These calculated values have been blurred a little, so none is exact

[approximate HSE06] alpha-alumina, Mg_Al-Cu_i complex (remark: Mg_Al–Cu_i can rearrange into a lower defect): complex binding energy for neutral defects (positive if bound) = 7.43 eV
[approximate r2SCAN] HfZrO4 (space group Pc), N migration by the interstitial mechanism, ordered ferroelectric, charge +3: ΔEm ([1 -1 0] direction) = 0.5 eV
[approximate HSE06] 4H-SiC (space group P63mc), F on C's site next to a vacancy of Si (remark: v_Si(-4) may not be converged; v_Si can rearrange into a lower defect): complex binding energy for EF at the CBM (positive if bound) = 4.44 eV
[approximate r2SCAN] bulk 2H-tungsten diselenide (space group P6_3/mmc), migration of the Na interstitial, q=+1 (remark: r2SCAN's barrier changed by -0.11 eV from the smaller supercell to the larger, so it may not be converged in the cell's size): 2D migration barrier in the (0 0 1) plane = 1.7 eV
[approximate HSE06] wurtzite gallium nitride, C_Ga-Mn_Ga complex: complex binding energy for neutral defects (positive if bound) = 2.17 eV
[approximate HSE06] wurtzite AlN (space group P63mc), interstitial H next to interstitial N: ε(1+/0) − Ev = 1.69 eV
[approximate HSE06] beta-gallium oxide (space group C2/m), Fe_Ga-Sn_Ga complex: Ec − ε(1+/0) = 0.77 eV
[approximate HSE06] quartz-type germanium dioxide, F_O-P_Ge complex (remark: F_O–P_Ge(0) has rearranged away from the named sites): complex binding energy for neutral defects (positive if bound) = 2.52 eV